The numbers that follow are not calculations or measurements: all are machine-learned estimates of what the specified method would give. Some random noise has been added.

In the case of the interface between Nb(110) and anti-CdI2-type Ta2C(0001) containing 1/3 ML of F (remark: not checked against measurements), the relaxed work of adhesion from ML-estimated r2SCAN is about 3.09 J/m².
Q: What is the ML-estimated HSE06 binding energy (neutral pair relative to its separate neutral parts, positive if bound) for litharge-type SnO containing Y on the Sn sublattice and Bi occupying one O site as nearest neighbours? A: -0.3 eV.
The complex binding energy (sum of the two neutral formation energies minus that of the neutral pair) that ML-estimated HSE06 assigns to the Li interstitial and the Zr_i defect side by side in SnO2 is about 0.5 eV.
Note that the ML-estimated r2SCAN segregation energy (best interface site versus semiconductor bulk, negative values favour pile-up) for a single S interstitial at the interface of Zn on SiGe(110) (remark: an idealized interface) is -3.3 eV.
In the case of an interstitial Co atom paired with Pt occupying one Ga site at nearest-neighbour distance in zinc-blende GaAs, the neutral binding energy (referenced to the two isolated neutral defects, positive if pairing is favoured) from ML-estimated HSE06 is 0.73 eV.
System: the nearest-neighbour pair of Fe at an interstitial site and one Sc atom in place of a host In atom in zinc-blende InP; functional: ML-estimated HSE06; pair dissociation energy (energy needed to split the neutral pair into isolated neutral defects): 0.7 eV.
If ML-estimated r2SCAN is used for a single Be atom replacing Si at the interface of SiGe(001) with an overlayer of Y (remark: an idealized interface), the resulting solute segregation energy (energy with the dopant at its preferred interface site less that with it in the semiconductor) is -1.3 eV.
